Machine-learning estimates for possibly hypothetical materials (not calculations)

With ML-r²SCAN+rVV10, we obtain for CaP5 in P21/m a bulk modulus of 52 GPa.
Calculations on monoclinic Sn3Zn5Ti2H10O10 in No. 4 with ML-DFT (r2SCAN) yield a bulk modulus of 40 GPa.